Task: estimate the ML-DFT (r2SCAN) result for CaAgIrAl2 (space group P4/mmm).
Answer: minimum unscreened ħω_p over polarizations 3.37 eV

Task: estimate the ML-DFT (r2SCAN) result for Y2Rh3PtGa4 (space group P-4m2, no. 115).
Answer: minimum unscreened ħω_p over polarizations 3.73 eV